At the ML-HSE06 level, an O$_\text{F}$ center in F3 Sc1 (space group #190) (remark: further charges may be stable) shows an acceptor ionization energy (0/-) of 4.27 eV. According to ML-HSE06, an In$_\text{Hf}$ center in zircon-type HfSiO$_{4}$ (remark: further charges may be stable) has an acceptor ionization energy (0/-) of 0.54 eV. According to ML-HSE06, a Li$_\text{Sr}$ center in Ga1 N3 Sr3 (space group #176) (remark: further charges may be stable) has an acceptor ionization energy (0/-) of 0.51 eV. According to ML-r2SCAN with HSE06 band edges, N vacancy in GaYN2 (space group P3m1) (remark: further charges may be stable) has an acceptor ionization energy (0/-) of 2.75 eV. At the ML-r2SCAN with HSE06 band edges level, an As$_\text{Se}$ center in N1 O1 Se2 Tb3 (space group #12) (remark: further charges may be stable; 4f levels left out) shows an acceptor ionization energy (0/-) of 1.19 eV. According to ML-r2SCAN with HSE06 band edges, a V$_\text{F}$ center in Cr1 F48 Ge3 S8 (space group #12) (remark: further charges may be stable) has an acceptor ionization energy (0/-) of 3.24 eV. At the ML-r2SCAN with HSE06 band edges level, Sb on Ge's site in CaGeO3 (space group I41/a) (remark: further charges may be stable) shows an acceptor ionization energy (0/-) of 3.85 eV. At the ML-r2SCAN+rVV10 with HSE06 band edges level, a V$_\text{Te}$ center in Ba1 Sn1 Te4 Tl2 (space group #62) (remark: further charges may be stable) shows an acceptor ionization energy (0/-) of 1.04 eV. According to ML-HSE06, a Zn$_\text{Ga}$ center in ordered inverse spinel MgGa$_{2}$O$_{4}$ (space group #91) (remark: further charges may be stable) has an acceptor ionization energy (0/-) of 0.89 eV. At the ML-HSE06 level, a Ge$_\text{i}$ center in Ge1 Si5 (space group #5) (remark: further charges may be stable) shows an acceptor ionization energy (0/-) of 1.10 eV. According to ML-DD-RSH-CAM, a Ga$_\text{V}$ center in O7 V8 (space group #225) (remark: further charges may be stable) has an acceptor ionization energy (0/-) of 1.26 eV. According to ML-r2SCAN with HSE06 band edges, a V$_\text{Na}$ center in Al1 F6 Na3 (space group #33) (remark: further charges may be stable) has an acceptor ionization energy (0/-) of 2.52 eV. According to ML-HSE06, a S$_\text{N}$ center in Al1 Ga1 N2 (space group #156) (remark: further charges may be stable) has an acceptor ionization energy (0/-) of 4.28 eV. According to ML-HSE06, a N$_\text{O}$ center in Mg1 O7 Si2 Sr2 (space group #15) (remark: further charges may be stable) has an acceptor ionization energy (0/-) of 2.30 eV. According to ML-HSE06, a N$_\text{As}$ center in As4 Fe1 (space group #20) (remark: further charges may be stable) has an acceptor ionization energy (0/-) of 1.12 eV. At the ML-r²SCAN level, a Li$_\text{Ca}$ center in B3 Ca1 Lu1 N6 Th1 (space group #2) (remark: further charges may be stable) shows an acceptor ionization energy (0/-) of 0.45 eV. According to ML-r2SCAN with HSE06 band edges, a F$_\text{i}$ center in Bi1 Ca2 F1 (space group #129) (remark: further charges may be stable) has an acceptor ionization energy (0/-) of 0.14 eV. At the ML-HSE06 level, a N$_\text{O}$ center in Ca1 O2 (space group #15) (remark: further charges may be stable) shows an acceptor ionization energy (0/-) of 2.97 eV. According to ML-r2SCAN with HSE06 band edges, a Mg$_\text{Ga}$ center in Ga2 Se3 (space group #9) (remark: further charges may be stable) has an acceptor ionization energy (0/-) of 0.45 eV. At the ML-HSE06 level, a C$_\text{Sb}$ center in Pt1 Sb1 Si1 (space group #61) (remark: further charges may be stable) shows an acceptor ionization energy (0/-) of 0.02 eV. According to ML-r2SCAN with HSE06 band edges, Se on C's site in C13H11BrO2 (space group P21) (remark: further charges may be stable) has an acceptor ionization energy (0/-) of 3.63 eV. According to ML-r2SCAN with HSE06 band edges, a F$_\text{Se}$ center in Cu1 Ga1 Se4 Zn2 (space group #121) (remark: further charges may be stable) has an acceptor ionization energy (0/-) of 1.41 eV. According to ML-HSE06, a Sb$_\text{Pb}$ center in Pb4 S17 Sb6 Y2 (space group #31) (remark: further charges may be stable) has an acceptor ionization energy (0/-) of 1.54 eV. According to ML-r2SCAN+rVV10 with HSE06 band edges, a Mg$_\text{Be}$ center in Be1 Te4 Zn3 (space group #215) (remark: further charges may be stable) has an acceptor ionization energy (0/-) of 2.46 eV. According to ML-DD-RSH-CAM, a Zn$_\text{Be}$ center in Be1 P2 Zn2 (space group #164) (remark: further charges may be stable) has an acceptor ionization energy (0/-) of 0.90 eV. According to ML-r2SCAN with HSE06 band edges, a C$_\text{P}$ center in P2 Zn1 (space group #96) (remark: further charges may be stable) has an acceptor ionization energy (0/-) of 0.54 eV. According to ML-HSE06, a S$_\text{i}$ center in Bi2 O11 S4 (space group #14) (remark: further charges may be stable) has an acceptor ionization energy (0/-) of 2.86 eV. At the ML-r2SCAN+rVV10 with HSE06 band edges level, a Vac$_\text{Ag}$ center in Ag6 Nb1 Te8 V1 (space group #111) (remark: further charges may be stable) shows an acceptor ionization energy (0/-) of 0.09 eV. According to ML-r2SCAN with HSE06 band edges, Sc on Te's site in Sc2Te3O12 (space group Pbcn) (remark: further charges may be stable) has an acceptor ionization energy (0/-) of 1.83 eV. According to ML-DD-RSH-CAM, a V$_\text{Se}$ center in Al1 Cu1 S1 Se1 (space group #9) (remark: further charges may be stable) has an acceptor ionization energy (0/-) of 2.33 eV. At the ML-r2SCAN with HSE06 band edges level, Ga on Ba's site in BaGa2ZrO6 (space group P-1) (remark: further charges may be stable) shows an acceptor ionization energy (0/-) of 3.26 eV. At the ML-HSE06 level, a Ba$_\text{Ga}$ center in Ba1 Ga2 Se4 (space group #70) (remark: further charges may be stable) shows an acceptor ionization energy (0/-) of 0.95 eV.